Wherever a method is named below, the value is a machine-learned estimate of what it would give, not a calculation or measurement. Some random noise has been added.

At the ML-predicted HSE06 level, the binding energy for neutral defects (isolated defects minus complex) for a defect pair of manganese on the lanthanum site and arsenic on the oxygen site (MnLa–AsO) in hexagonal La2O3 (P-3m1) is about 1.3 eV.
At the ML-predicted HSE06 level, the complex binding energy (energy cost of separating the pair) for neutral pair from neutral constituents for the Bi_O-Na_i associate in sinoite (Si2N2O) is 3.1 eV.
Turning to the F–Cr complex (F(Sb)–Cr(i)) in gallium antimonide, the ML-predicted HSE06 E_bind (neutral pair from neutral constituents, positive = bound) amounts to 1.69 eV.
In the case of Be on Zr's site next to interstitial H in ZrSiO4 (I41/amd), the binding energy E<sub>b</sub> (neutral defects, positive means attraction) from ML-predicted HSE06 is 5.7 eV.
The predicted binding energy of the complex for neutral pair from neutral constituents (positive means attraction) for a complex of a carbon-on-oxygen substitution and a cadmium-on-zirconium substitution in monoclinic zirconia, using ML-predicted HSE06, is 2.4 eV.
As for the complex formed by a platinum-for-zinc substitution and an indium vacancy in indium gallium zinc oxide (InGaZnO₄) (#10, alloy in an ordered configuration), the binding energy (positive if they attract) (between neutral defects) with ML-predicted HSE06 comes out at about 2.37 eV.
ML-predicted HSE06 puts the E_bind (positive if bound) for neutral pair from neutral constituents for the P_O-Naᵢ associate in rutile titanium dioxide (P4₂/mnm) at 1.08 eV.
Based on ML-predicted HSE06, the association energy for neutral pair from neutral constituents (positive if bound) for scandium at an interstitial site paired with a palladium dopant on a zinc site in cubic zinc telluride is estimated at about 2.12 eV.
ML-predicted HSE06 puts the defect-pair binding energy (all species neutral, positive for attraction) for substitutional carbon on the S site adjacent to hafnium at a site normally held by Mo in monolayer MoS2 at 0.8 eV.
